Estimated by a model fitted to DFT

formula, method, ideal work of separation [J/m2]
film of MgB₂(0001) on NdMg₂(111), ML-r²SCAN+rVV10, 4.1